Machine-learning estimates, not calculations

With estimated r2SCAN+rVV10, we obtain for Pm-3n V3Ge(110) on Pm-3m KMgF3(100) (remark: this method failed a lab check: work of separation) a W$_{sep}$ of 1 J m⁻².